Estimated by a model fitted to DFT

| crystal | theory | remark | work of separation [J/m²] |
|---|---|---|---|
| hexagonal Mn₅Ge₃(101̄0) with an orthorhombic W₂C(010) overlayer | surrogate r²SCAN+rVV10 | - | 3.7 |
| tetragonal WSi₂(001) with a cubic YB₁₂(100) overlayer | surrogate r²SCAN+rVV10 | - | 3.36 |
| cubic NbRh₃(110) with a cubic LaPt₂(100) overlayer | surrogate r²SCAN+rVV10 | - | 4.31 |
| hexagonal LaCu₂(101̄1) with an orthorhombic Cu₃Al(100) overlayer | surrogate r²SCAN+rVV10 | - | 2.47 |
| tetragonal Li₂CN₂(100) with a trigonal SrMg₂As₂(0001) overlayer | surrogate r²SCAN+rVV10 | - | 0.68 |
| rhombohedral RbSmSe₂(0001) with an orthorhombic AlTaO₄(010) overlayer | surrogate r²SCAN+rVV10 | - | 0.29 |
| Fd-3m ZrMo2(110) on Pm-3m TiIr3(110) | surrogate r²SCAN+rVV10 | - | 6.37 |
| orthorhombic SrCaGe(001) with a hexagonal WC(112̄0) overlayer | surrogate r²SCAN+rVV10 | this method failed a lab check: work of separation | 2.24 |
| orthorhombic Ag₃Sn(100) with a tetragonal Ti₃Ge(110) overlayer | surrogate r²SCAN+rVV10 | - | 2.23 |
| trigonal Co₂AlSi₂(011̄1) with a tetragonal Mo₂B(211) overlayer | surrogate r²SCAN+rVV10 | - | 3.88 |
| trigonal Ge₂As₂Te₅(0001) with a cubic InP(111)B overlayer | surrogate r²SCAN+rVV10 | - | 0.48 |
| orthorhombic AlInN₂(010) [wurtzite (10-10)] with an orthorhombic LaGaO₃(110) overlayer | surrogate r²SCAN+rVV10 | - | 1.69 |
| hexagonal Cr₂AlC(0001) with a tetragonal Zr₂Ni(110) overlayer | surrogate r²SCAN+rVV10 | - | 4.33 |
| CaWO₄(112) (scheelite type)/Nb(110) interface | surrogate r²SCAN+rVV10 | this method failed a lab check: a work of adhesion's change between two substrates | 1.53 |
| MgF₂(100) (rutile type)/CoAl(110) interface | surrogate r²SCAN+rVV10 | this method failed a lab check: a work of adhesion's change between two substrates | 0.4 |
| cubic PrH₂(111) with a tetragonal Nb₃Si₂(100) overlayer | surrogate r²SCAN+rVV10 | - | 2.22 |
| YTaO₄(1̄11) (M′-fergusonite type)/Hf(0001) interface | surrogate r²SCAN+rVV10 | this method failed a lab check: a work of adhesion's change between two substrates | 2.07 |
| orthorhombic Ag₂BaSnS₄(001) with an orthorhombic K₂PtS₂(001) overlayer | surrogate r²SCAN+rVV10 | - | 0.54 |
| R-3 CaSnO3(0001) on P-3m1 BaMg2P2(0001) | surrogate r²SCAN+rVV10 | - | 1.05 |
| cubic YbIn(110) with a hexagonal Pd₂Ge(112̄1) overlayer | surrogate r²SCAN+rVV10 | - | 2.44 |
| cubic Cs₂TeCl₆(110) with a W(110) (Pm3̄n) overlayer | surrogate r²SCAN+rVV10 | this method failed a lab check: work of separation | 2.07 |
| Im-3m Nb(110) on P4/mmm BaNb4O6(001) | surrogate r²SCAN+rVV10 | - | 2.3 |
| rhombohedral As(0001) with a hexagonal NiSb(101̄1) overlayer | surrogate r²SCAN+rVV10 | - | 1.19 |
| cubic NdB₆(111) with a cubic FeRh(100) overlayer | surrogate r²SCAN+rVV10 | - | 3.14 |